Estimates, from a fitted model

compound | ML-estimated highest phonon frequency ω_max [cm-1]
Nb3.64Ge0.36: 248
LiNO2: 1378
ErZnBO4: 1239
Ca3Nb2ZnO9: 811
CoV1.16Nb0.84O6: 926
Ge3Si2Te6: 443
N3ClF2: 1329
V2Cu2N0.1O6.9: 1009
Ba2PtWO6: 835
HoPdIn2: 192
Li2.81Fe0.19N: 692
Ag2Fe2B2O7: 1254
VP0.03Cr0.97MoO7: 1007
KGaC2N2: 2090
In5Ga3Br12: 253
NaAgSe2: 214